Provenance: each value below was estimated by a machine-learned model emulating the named method, and none was calculated or measured. Some random noise has been added.

For reference, the surrogate HSE06 pair binding energy for an interstitial Sc atom and one Nb atom in an interstitial position in adjacent positions in the La2O3 lattice (remark: all defects neutral) is -0.3 eV.
This section concerns the nearest-neighbour pair of Na occupying one Ga site and one Zr atom in an interstitial position in wurtzite GaN, whose pair binding strength (energy by which the neutral pair lies below its separate neutral constituents) in surrogate HSE06 is 6.7 eV.
For one La atom in place of a host Y atom and H on the O sublattice in adjacent positions in the bixbyite Y2O3 lattice, the pair binding energy (neutral charge states, negative if unbound) at the surrogate HSE06 level of theory is about 0.35 eV.
The surrogate HSE06 data give the binding energy (energy released when two neutral defects form a neutral pair) for the nearest-neighbour pair of Pt at an interstitial site and Se substituting for O in rhombohedral LaAlO3 as about 0.3 eV.
At the surrogate HSE06 level, the pair stabilization energy (energy saved by combining two neutral defects into a neutral complex) for the nearest-neighbour pair of the Bi_O substitutional defect and one Al atom in an interstitial position in SnO2 is -0.14 eV.
According to surrogate HSE06, the pair stabilization energy (energy saved by combining two neutral defects into a neutral complex) for the nearest-neighbour pair of interstitial Ti and an extra Ag atom between lattice sites in zinc-blende InP equals about 0.8 eV.
Entry for a vacant Se site directly beside the Fe_Zn substitutional defect in zinc-blende ZnSe: surrogate HSE06 binding energy (energy released when two neutral defects form a neutral pair) = 1.1 eV.
For a defect pair in LaAlO3 with substitutional Mn on the Al site next to an interstitial Pd atom, the pair binding energy (energy of the isolated neutral defects minus that of the neutral pair) at the surrogate HSE06 level of theory is 0.94 eV.
Surrogate HSE06 pair binding energy for Ag occupying one Al site in the first coordination shell of H at a site normally held by O in α-Al2O3 (remark: all defects neutral): about 3.3 eV.
Here the pairwise binding energy for the 1NN complex of the As_O substitutional defect with an extra Zn atom between lattice sites in hafnon, HfSiO4 (remark: all defects neutral) is given by surrogate HSE06 as 4.4 eV.
The table lists the surrogate HSE06 neutral complex binding energy for a complex of Pd at a site normally held by Ge and the Sb-on-O substitution at nearest-neighbour separation in GeO2 (P42/mnm) as 2.0 eV.
The surrogate HSE06 value of the defect-pair binding energy for a pair of adjacent defects in 4H-SiC comprising the F interstitial and the C_i defect (remark: all defects neutral) is about 1.72 eV.
Surrogate HSE06 defect-pair binding energy (all species neutral, positive for attraction) for the first-neighbour pair formed by W on the Al sublattice and the H_i defect in Al2O3 (C2/m): about 1.6 eV.
